Estimated by a model fitted to DFT

crystal & method & remark & interfacial work of separation [J/m2] \\
\hline
hexagonal Zr₅Ge₃(101̄0)/cubic ZrRh₃(110) stack & estimated r2SCAN+rVV10 & - & 4.94 \\
C2/m MgV2O6(001) on P63/mmc MoTe2(0001) & estimated r2SCAN+rVV10 & - & 0.26 \\
hexagonal Ti₂AlC(0001)/tetragonal MoO₂(101) stack & estimated r2SCAN+rVV10 & - & 4.24 \\
tetragonal SnO(001)/orthorhombic ZnGeN₂(010) stack & estimated r2SCAN+rVV10 & - & 0.92 \\
CuAu(101) on NaTaO3(010) (orthorhombic perovskite structure) & estimated r2SCAN+rVV10 & this method failed a lab check: a work of adhesion's change between two substrates & 0.63 \\
film of Os(0001) on rock salt-structured LiCl(001) & estimated r2SCAN+rVV10 & this method failed a lab check: a work of adhesion's change between two substrates & 0.44 \\
rhombohedral RbHoSe₂(101̄4)/cubic SnF₃(110) stack & estimated r2SCAN+rVV10 & - & 0.53 \\
Cmcm NiB(111) on R-3m KSmS2(10-11) & estimated r2SCAN+rVV10 & this method failed a lab check: work of separation & 0.77 \\
I41/amd ScVO4(101) on Pbca ZnAs(001) & estimated r2SCAN+rVV10 & - & 0.63 \\
C15 YRh₂(110)/L12 HfIr₃(100) stack & estimated r2SCAN+rVV10 & - & 4.44 \\
monoclinic Pt₃Si(110)/orthorhombic FeP₂(010) stack & estimated r2SCAN+rVV10 & this method failed a lab check: work of separation & 3.15 \\
hexagonal Zn(0001)/α-MoGe₂(001) stack & estimated r2SCAN+rVV10 & - & 2.47 \\